Every entry in this file is a machine-learned estimate of what the listed functional would return, not a calculated or measured result. Some random noise has been added.

Modelling a defect pair of Li substituting for Si and a missing Si atom in β-Si3N4 (P6_3/m) with ML-estimated HSE, one finds that the E_b (positive if bound) for neutral pair from neutral constituents is 3.0 eV.
ML-estimated HSE predicts the binding energy (positive if they attract) (between neutral defects) for the H–Hf complex (H(P)–Hf(i)) in zinc-blende GaP to be about 2.53 eV.
The short answer is that the ML-estimated HSE association energy for neutral defects (isolated defects minus complex) for the (Ba$_{W}$–Ti$_{W}$) defect complex in 2H-WSe$_2$ is 1.03 eV.
Using ML-estimated HSE, we find that the E_bind (neutral defects, positive means attraction) for the Naᵢ–Co(Y) complex in C-type Y₂O₃ is 1.7 eV.
Using ML-estimated HSE, we find that the E$_b$ (neutral defects, isolated defects minus complex) for the (O$_{i}$ + O$_{i}$) complex in zircon-type ZrSiO$_4$ is about 0.6 eV.
What does ML-estimated HSE give for the pair binding energy for neutral pair from neutral constituents (energy cost of separating the pair) of S in an interstitial position adjacent to substitutional Te on the O site in Ga1 In1 O4 Zn1 (P2/m, no. 10, long-range-ordered alloy)? -0.1 eV.
